| compound | symmetry | system | functional | ionization energy [eV] |
|---|---|---|---|---|
| orthorhombic ordered Al$_{0.5}$InGa$_{0.5}$Te$_{1.5}$S$_{1.5}$(100) surface | Fdd2 | - | ML-r²SCAN+rVV10 | 5.86 |
| Ba<sub>2</sub>F<sub>2</sub>O<sub>2</sub> | C2/m | (001)-oriented surface | ML-DFT (r2SCAN) | 4.66 |
| RuS<sub>5</sub>V | P3 | (11-20)-oriented surface | ML-DFT (r2SCAN) | 5.29 |
| Ga<sub>2</sub>K<sub>10</sub>Pb<sub>5</sub>S<sub>4</sub>Sn<sub>3</sub>Ti | P-1 | (110)-oriented surface | ML-r²SCAN+rVV10 | 2.87 |
| AlGeIrPdTe<sub>2</sub> | P2<sub>1</sub>/c | (010)-oriented surface | ML-r²SCAN+rVV10 | 5.06 |
| O<sub>5</sub>TeZn<sub>2</sub> | P2<sub>1</sub>/c | (10-2)-oriented surface | ML-DFT (r2SCAN) | 7.25 |
| KNaLiP7 | P212121 | (001) surface | ML-DFT (r2SCAN) | 4.27 |
| Ac<sub>2</sub>AsIn<sub>3</sub>P<sub>4</sub> | P2<sub>1</sub> | (102)-oriented surface | ML-r²SCAN+rVV10 | 4.42 |
| As<sub>2</sub>Be<sub>2</sub>Sr | I4/mmm | (103)-oriented surface | ML-r²SCAN+rVV10 | 3.96 |
| BiSrO4 | Cmmm | (010) surface | ML-DFT (r2SCAN) | 6.43 |
| C<sub>3</sub>N<sub>6</sub>Rh<sub>2</sub> | R-3c | (01-12)-oriented surface | ML-DFT (r2SCAN) | 5.98 |
| Cs<sub>3</sub>Nb<sub>6</sub>O<sub>24</sub>Sb<sub>2</sub>Ta | P-3 | (10-10)-oriented surface | ML-r²SCAN+rVV10 | 6.68 |
| AsGa<sub>3</sub>P<sub>2</sub> | Imm2 | (010)-oriented surface | ML-r²SCAN+rVV10 | 5.43 |
| C<sub>14</sub>H<sub>18</sub>Ag<sub>2</sub>I<sub>4</sub>N<sub>2</sub> | P-1 | (110)-oriented surface | ML-r²SCAN+rVV10 | 5.61 |
| C<sub>9</sub>H<sub>16</sub>N<sub>2</sub>O<sub>3</sub> | P-1 | (001)-oriented surface | ML-r²SCAN+rVV10 | 5.31 |
| O<sub>2</sub>Si | C2/c | (110)-oriented surface | ML-DFT (r2SCAN) | 7.68 |
| BCaO<sub>4</sub>Sc | Pnma | (210)-oriented surface | ML-DFT (r2SCAN) | 5.92 |
| Al2GaCuAu2Se6 | P-1 | (122) surface | ML-DFT (r2SCAN) | 5.62 |
| Ba2CrO5 | Pna21 | (110) surface | ML-DFT (r2SCAN) | 4.68 |
| B<sub>4</sub>O<sub>7</sub>Tl<sub>2</sub> | I4<sub>1</sub>cd | (100)-oriented surface | ML-DFT (r2SCAN) | 6.12 |
| Ag<sub>2</sub>O<sub>7</sub>P<sub>2</sub>Pb | P-1 | (01-1)-oriented surface | ML-DFT (r2SCAN) | 6.30 |
| O<sub>7</sub>Rb<sub>2</sub>Sb<sub>2</sub>U | P2<sub>1</sub>/c | (100)-oriented surface | ML-r²SCAN+U+rVV10 | 4.75 |
| Mg<sub>3</sub>O<sub>8</sub>V<sub>2</sub> | C2/m | (001)-oriented surface | ML-r²SCAN+rVV10 | 7.05 |
| HgGaAlTe4 | I-4 | (100) surface | ML-r²SCAN+rVV10 | 5.48 |
| C<sub>18</sub>H<sub>20</sub>MnN<sub>4</sub>O<sub>8</sub> | P-1 | (011)-oriented surface | ML-r²SCAN+rVV10 | 4.43 |
| AlB<sub>6</sub>LuO<sub>18</sub>Sr<sub>6</sub> | R-3 | (11-20)-oriented surface | ML-DFT (r2SCAN) | 3.81 |
| Ag<sub>2</sub>Ge<sub>2</sub>O<sub>5</sub>SSb<sub>2</sub> | Pc | (010)-oriented surface | ML-DFT (r2SCAN) | 5.41 |
| Ba<sub>2</sub>SSe<sub>3</sub>Si | P2<sub>1</sub>/m | (001)-oriented surface | ML-r²SCAN+rVV10 | 4.35 |
| O<sub>6</sub>Pa<sub>2</sub>Sn | P-1 | (010)-oriented surface | ML-DFT (r2SCAN) | 5.48 |
| SiSe2 | I-42d | (110) surface | ML-r²SCAN+rVV10 | 6.37 |
| N<sub>3</sub>TaZr | Ibca | (111)-oriented surface | ML-DFT (r2SCAN) | 5.56 |
| B4As3N | I-42m | (102) surface | ML-DFT (r2SCAN) | 5.17 |